Rough figures, taken from calculations and perturbed at random

SiGe, ordered as zinc blende (the real alloy is random), P on Ge's site next to Sn on Ge's site | approximate HSE06 (remark: P_Ge–Sn_Ge(+1) can rearrange into a lower defect; Sn_Ge(0) can rearrange into a lower defect) | pair binding energy at total charge +1 -0.1 eV
bulk hexagonal BN, interstitial H beside substitutional C on the N sublattice | approximate HSE06 | binding energy (positive if they attract) (C_N(-1) + H_i(+1) → C_N–H_i(0)) 3.24 eV
4H-SiC, B_C substitutional defect and Al substituting for Si on neighbouring sites | approximate HSE06 | binding energy associated with Al_Si(0) + B_C(+1) + 3 h⁺ → Al_Si–B_C(+4) 1.45 eV
wurtzite ZnO (space group P63mc), nearest-neighbour pair of Cu on the Zn sublattice and Cl occupying one O site | approximate HSE06 | energy released by the reaction Cl_O(+1) + Cu_Zn(0) → Cl_O–Cu_Zn(+1) 0.16 eV
α-quartz SiO2, S-on-O substitution paired with S at a site normally held by O at nearest-neighbour distance | approximate HSE06 | binding energy (positive if they attract) (between neutral defects) 0.42 eV
hexagonal La2O3, hafnium in place of one lanthanum atom beside hafnium replacing a lanthanum atom | approximate HSE06 (remark: a level of Hf_La(0) may be missing) | binding energy with pair and constituents neutral 0.97 eV
bixbyite In2O3 (space group Ia-3), single O interstitial paired with Si on the In sublattice at nearest-neighbour distance | approximate HSE06 | binding energy of the pair in charge state +3 0.3 eV
rock-salt MgO, lithium atom occupying a magnesium site paired with a hydrogen interstitial | approximate HSE06 | equilibrium binding energy at mid-gap 1.47 eV
HfZrO4 (space group Pc), W on Hf's site next to interstitial O, an ordered alloy | approximate HSE06 (remark: W_Hf–O_i(-6) may not be converged; some electrons of W_Hf–O_i(-6) may be the host's own; some electrons of W_Hf(-6) may be the host's own; W_Hf(-6) may not be converged; the host may rearrange around W_Hf(-6)) | binding energy at E_F = the conduction band's bottom 0 eV
zircon, ZrSiO4, P substituting for Si directly beside the Si vacancy | approximate HSE06 (remark: P_Si–v_Si can rearrange into a lower defect; v_Si can rearrange into a lower defect) | binding energy of the complex formed via P_Si(+1) + v_Si(-4) → P_Si–v_Si(-3) 1.07 eV
beta-Ga2O3 (space group C2/m), Al on Ga's site next to S on O's site | approximate HSE06 | association energy for Al_Ga(0) + S_O(+2) → Al_Ga–S_O(+2) 0 eV
wurtzite GaN (space group P63mc), one B atom in place of a host Ga atom next to the F-on-N substitution | approximate HSE06 | binding energy (positive if they attract) (Fermi level at mid-gap) 1.09 eV